# Neural-network predictions for real and hypothetical materials

Sr<sub>2</sub>ZnUO<sub>6</sub> in #225, Zn diffusing interstitially, ion charge: 2, path: the easiest by ML-HSE06 on a learned potential's paths => migration energy 0.42 eV